# Learned estimates of DFT results for known or invented materials

We ran ML-r²SCAN+rVV10 with HSE06 band edges on the cubic ScPd<sub>3</sub>(110)/orthorhombic RuSb<sub>2</sub>(010) interface, coincidence cell 3 (remark: this method failed a lab check) and found that its barrier height Φ<sub>Bn</sub> is -0.05 eV.

We ran ML-r²SCAN+rVV10 with HSE06 band edges on the cubic HfRu(110)/post-perovskite CaPtO<sub>3</sub>(010) interface, coincidence cell 2 (remark: this method failed a lab check) and found that its barrier height Φ<sub>Bn</sub> is 0.78 eV.

When the anti-ThCr2Si2-type La<sub>2</sub>BiO<sub>2</sub>(103)/rock-salt MgO(100) interface is calculated with ML-r²SCAN+rVV10 with HSE06 band edges (remark: this method failed a lab check), the barrier height Φ<sub>Bn</sub> is 3.21 eV.

When the tetragonal TiAlN<sub>2</sub>(001) [rock salt (100)]/rhombohedral NiTiO<sub>3</sub>(10-14) interface is calculated with ML-r²SCAN+rVV10 with HSE06 band edges (remark: this method failed a lab check), the barrier height Φ<sub>Bn</sub> is 0.90 eV.

When the hexagonal MnSb(10-10)/zinc-blende ZnTe(100) interface is calculated with ML-r²SCAN+rVV10 with HSE06 band edges (remark: this method failed a lab check), the barrier height Φ<sub>Bn</sub> is 1.44 eV.

When the cubic CoSi<sub>2</sub>(110)/cubic CsPbF<sub>3</sub>(100) interface is calculated with ML-r²SCAN+rVV10 with HSE06 band edges (remark: this method failed a lab check), the barrier height Φ<sub>Bn</sub> is 2.18 eV.

We ran ML-r²SCAN+rVV10 with HSE06 band edges on the B2 YAg(110)/spinel ZnAl<sub>2</sub>S<sub>4</sub>(110) interface (remark: this method failed a lab check) and found that its barrier height Φ<sub>Bn</sub> is 0.66 eV.

When the hexagonal HfB<sub>2</sub>(10-11)/rhombohedral La<sub>4</sub>Ti<sub>3</sub>O<sub>12</sub>(0001) interface is calculated with ML-r²SCAN+rVV10 with HSE06 band edges (remark: this method failed a lab check), the barrier height Φ<sub>Bn</sub> is 0.54 eV.